Estimated by a model fitted to DFT

crystal; theory; remark; work of separation [J/m²]
Hf3Al3C5(0001)/B6P(0001) interface; surrogate r2SCAN+rVV10; this method failed a lab check: work of separation; 3.38
Al(001) on top of LiGaO2(100) (β-NaFeO2 structure); surrogate r2SCAN+rVV10; this method failed a lab check: a work of adhesion's change between two substrates; 2.02
Fd-3m Ge(111) on Fm-3m NaBr(100); surrogate r2SCAN+rVV10; -; 0.35
TiAlN2(001) [rock salt (100)]/AuZn(100) interface; surrogate r2SCAN+rVV10; -; 1.95
Fm-3m HfB12(110) on Pm-3m Ba3SnO(110); surrogate r2SCAN+rVV10; -; 2.07
BaMoO3(110)/NbB(010) interface; surrogate r2SCAN+rVV10; -; 2.89
P63/mmc Ti2AlC(0001) on Fm-3m CaF2(111); surrogate r2SCAN+rVV10; this method failed a lab check: work of separation; 0.87
tetragonal PbTiO3(210)/cubic CuI(110) interface; surrogate r2SCAN+rVV10; -; 0.53